Estimates, from a fitted model

# ML-estimated mean atomic volume [Å^3]; ML-estimated formation enthalpy [eV/at.]; ML-estimated highest phonon frequency [cm-1]; ML-estimated Debye temperature [K]; ML-estimated volume modulus [GPa]
O₄Ta₃ is 11.83 -2.48 688 418 226
LiFe1.39Mn0.61O4 is 9.98 -1.90 663 548 129
CsNiFeF₆ is 15.55 -2.60 610 298 43.3
K₃Ca₃InP₄ is 28.0 -0.89 310 284 34.6
La₃Cr₂₉Si₄B₁₀ is 12.08 -0.26 641 575 179
Cu₉As₄H₂O₂₀ is 11.46 -1.13 1753 383 78
Sr2AlSbTe5 is 33.0 -1.05 311 178 32.7
CsGeF₆ is 17.27 -2.76 659 176 13.1
Zn₃Nd₂N₄O₁₂ is 12.85 -1.42 1312 301 54
cubic Ba₃Sb₄O₁₂Cl₂ (P4₃32) is 17.29 -2.22 783 301 68
Rb₂NiAs₂ is 29.1 -0.49 326 169 23.3
KAgS is 24.4 -0.79 227 224 32.6
F3LiNi is 10.00 -2.61 559 522 83
Bi₃W₂NO₁₁ is 13.84 -1.63 1174 257 66
Na₂Si₄Ni is 18.62 -0.17 488 419 55
Li2Cu3Ge4O12 is 11.01 -1.73 888 462 88
K₃V₅H₂₄O₂₆ is 10.48 -1.51 2842 335 24.0
orthorhombic H₈N₂GeC₂Br₂ (Ima2) is 12.54 -0.30 2954 227 12.9
C₂₆H₁₂Br₄GaO₂Te₁₂ is 17.97 0.17 3266 177 12.2
CrIr₅ is 13.92 -0.11 219 415 313
I6H3NBrF5 is 23.4 -0.60 1683 123 11.1
Pd₂Se₃O is 19.63 -0.33 518 203 45.4
Li2H6PdS6 is 15.40 -0.50 2202 253 17.1
Ge₃Sb₈Te₁₂Rh₂Se₈ is 28.0 -0.22 228 180 38.4